Predictions of a model fitted to DFT (not first-principles results).

## Al2 Sb2 Si2 Sr1 (01-12) [R-3m]
ML-r2SCAN results
ionization energy: 3.89 eV

## Mg5 O1 S4 (11-20) [R-3m]
ML-r2SCAN results
ionization energy: 5.22 eV

## O2 Pt1 Rb1 (0001) [P6_3/mmc]
ML-r2SCAN results
ionization energy: 1.50 eV

## Be1 Se2 Zn1 (110) [I-42d]
ML-r2SCAN results
ionization energy: 6.15 eV

## O6 Ta1 Ti1 V1 (100) [P4_2nm]
ML-r2SCAN+U results
ionization energy: 5.85 eV

## K3 Si1 Te3 (20-1) [C2/m]
ML-r2SCAN+rVV10 results
ionization energy: 3.72 eV

## La2Pt2O7 [Fd-3m], (110) surface
ML-r2SCAN results
ionization energy: 4.13 eV

## Be3 H16 La2 Mg2 (01-15) [R3m]
ML-r2SCAN results
ionization energy: 5.84 eV

## Al4In2Se3Br3F5 [Pnma], (001) surface
ML-r2SCAN results
ionization energy: 5.99 eV

## Cu1 Mn1 O4 Sr1 (010) [Cmcm]
ML-r2SCAN+U results
ionization energy: 5.22 eV

## β-CsCoO2 (010)
ML-r2SCAN+U results
ionization energy: 3.05 eV

## ordered K0.5Rb0.5InSe2 (110) [P4/mcc]
ML-r2SCAN+rVV10 results
ionization energy: 3.71 eV